compound; symmetry; case; theory; remark; result
amorphous Co79B12Ca9 oxide; -; -; ML-r²SCAN with HSE06's shift; "a learned potential made the glass; this method failed a lab check"; predicted Tauc gap 3.73 eV
ZrCdCu2Te4; I-42m, tetragonal; (001)-oriented surface; ML-r²SCAN+rVV10; -; specific surface energy 0.37 J/m2
glassy SiLaOx (Si:La = 93:7); -; -; ML-DFT-r2SCAN; a learned potential made the glass; predicted E_g including tail states 4.86 eV
FeCa2O4; I4/mmm, tetragonal; (001)-oriented surface; ML-DFT-r2SCAN; -; E_vac − E_F 3.44 eV